Estimated by a model fitted to DFT

According to surrogate r²SCAN+rVV10, LaPt₂(111) on MoSe₂(0001) (remark: this method failed a lab check: work of separation) has a work of separation (WoS) of 1.27 J/m^2. At the surrogate r²SCAN+rVV10 level, CuAl(001) on hexagonal NbN(101̄0) shows a work of separation (WoS) of 2.88 J/m^2. At the surrogate r²SCAN+rVV10 level, Pd₃Sn(111) on ThRh₃(100) shows a work of separation (WoS) of 3.35 J/m^2. At the surrogate r²SCAN+rVV10 level, Ti₆Ge₅(010) on CaZn₂P₂(101̄1) (remark: this method failed a lab check: work of separation) shows a work of separation (WoS) of 1.16 J/m^2. According to surrogate r²SCAN+rVV10, Ca(111) on Ta-ended TaB2(0001) (aluminium diboride structure) (remark: this method has passed no lab check, and failed one on pairs that react) has an interfacial cleavage energy of 2.14 J/m^2. At the surrogate r²SCAN+rVV10 level, fcc Co(111) on Sr(0001) shows a work of separation (WoS) of 2.2 J/m^2. At the surrogate r²SCAN+rVV10 level, TaRu(110) on Sn(100) shows a work of separation (WoS) of 2.85 J/m^2. At the surrogate r²SCAN+rVV10 level, Pm-3m LaAlO3(100) on Pnma MoO3(100) shows a work of separation (WoS) of 1.12 J/m^2. At the surrogate r²SCAN+rVV10 level, LuPd(110) on cubic ZnS(110) (remark: this method failed a lab check: work of separation) shows a work of separation (WoS) of 1.63 J/m^2. According to surrogate r²SCAN+rVV10, Fm-3m Co(100) on Fm-3m Pb(100) has a work of separation (WoS) of 2.43 J/m^2. According to surrogate r²SCAN+rVV10, Ta₂Te₃(201̄) on ZrS₃(001) (remark: this method failed a lab check: work of separation) has a work of separation (WoS) of 0.24 J/m^2. At the surrogate r²SCAN+rVV10 level, Cmcm VB(010) on P63/mmc LiO(11-20) (remark: this method failed a lab check: work of separation) shows a work of separation (WoS) of 6.15 J/m^2. According to surrogate r²SCAN+rVV10, Au(111) on RhTe(101̄1) has a work of separation (WoS) of 1.86 J/m^2. At the surrogate r²SCAN+rVV10 level, Ag₂F(101̄0) on NiAs(101̄1) shows a work of separation (WoS) of 1.66 J/m^2. At the surrogate r²SCAN+rVV10 level, P63/mcm Nb5N6(10-12) on I4/mmm TiGa3(101) shows a work of separation (WoS) of 2.8 J/m^2. At the surrogate r²SCAN+rVV10 level, Ti(101̄0) on AuI(001) (remark: this method failed a lab check: work of separation) shows a work of separation (WoS) of 1.66 J/m^2. At the surrogate r²SCAN+rVV10 level, CoSn₂(110) on Ti₃O(101̄0) shows a work of separation (WoS) of 3.19 J/m^2. According to surrogate r²SCAN+rVV10, Fm-3m Ir(110) on Pbam Ru5Si3(110) has a work of separation (WoS) of 5.82 J/m^2. According to surrogate r²SCAN+rVV10, K(110) on NiSi₃P₄(102) (remark: this method failed a lab check: work of separation) has a work of separation (WoS) of 1.2 J/m^2. According to surrogate r²SCAN+rVV10, tetragonal YSi₂(103) on Ru(0001) has a work of separation (WoS) of 3.73 J/m^2. At the surrogate r²SCAN+rVV10 level, R-3m RbLaSe2(0001) on P42/mnm SnO2(101) shows a work of separation (WoS) of 0.4 J/m^2. At the surrogate r²SCAN+rVV10 level, Cmc21 Bi2GeO5(110) on P63mc GaN(10-10) shows a work of separation (WoS) of 1.84 J/m^2. According to surrogate r²SCAN+rVV10, Cr(110) on Ag(100) has a work of separation (WoS) of 2.85 J/m^2. According to surrogate r²SCAN+rVV10, HoRh(110) on Mo₅Si₃(100) has a work of separation (WoS) of 3.47 J/m^2. According to surrogate r²SCAN+rVV10, Nb₅B₆(010) on Li₃Sb(100) (remark: this method failed a lab check: work of separation) has a work of separation (WoS) of 1.86 J/m^2. According to surrogate r²SCAN+rVV10, Cs(110) on Ag(100) has a work of separation (WoS) of 0.76 J/m^2. According to surrogate r²SCAN+rVV10, Sc₃InN(110) on La₂Hf₂O₇(110) (remark: this method failed a lab check: work of separation) has a work of separation (WoS) of 1.49 J/m^2. At the surrogate r²SCAN+rVV10 level, F-43m CuI(110) on Pmn21 Cu2ZnSiS4(010) shows a work of separation (WoS) of 0.46 J/m^2. According to surrogate r²SCAN+rVV10, InTaO₄(010) on TaON(100) has a work of separation (WoS) of 2.04 J/m^2. At the surrogate r²SCAN+rVV10 level, Fd-3m LaRu2(110) on Fm-3m ScAs(100) shows a work of separation (WoS) of 2.28 J/m^2. At the surrogate r²SCAN+rVV10 level, the interface between Tl(0001) and MgWO₄(1̄11) (remark: this method failed a lab check: a work of adhesion's change between two substrates) shows an interfacial cleavage energy of 0.4 J/m^2. At the surrogate r²SCAN+rVV10 level, TaNi₂(110) on BeTe(110) (remark: this method failed a lab check: work of separation) shows a work of separation (WoS) of 1.86 J/m^2.